Approximate values from a learned model for known or invented materials (not simulated directly):

ML-r²SCAN+rVV10 run on Ni(111) on 4H-type SiC(11−20) (remark: this method failed a lab check) finished: separation work = 3.38 J/m^2
ML-r2SCAN meta-GGA run on Ag2ZnGeSe4 [I-42m], neutral Ag vacancy, Ag-rich finished: energy of formation = 0.27 eV
an ML model of a dielectric-dependent hybrid + spin-orbit coupling run on LaAlO3/Sr0.5Pb0.5TiO3 heterojunction grown on SrTiO3(001) (remark: this method failed a lab check) finished: conduction band offset of Sr0.5Pb0.5TiO3 with respect to LaAlO3 = -1.87 eV
ML-r²SCAN+rVV10 run on SrO(100)/ZnO(0001)A interface, coincidence cell 3 (remark: this method failed a lab check) finished: ideal work of separation (W_sep) = 1.59 J/m^2